{"compound": "SiNbN3", "space_group": "#9", "method": "ML-r²SCAN", "highest longitudinal phonon frequency at gamma [cm-1]": 1131}